## Mg9 Nb1 S16 Te1 (#166)
ML-r²SCAN+rVV10 results
G: 28.9 GPa

## Y20Bi7Sb13 (Immm)
ML-r²SCAN+rVV10 results
G: 38.8 GPa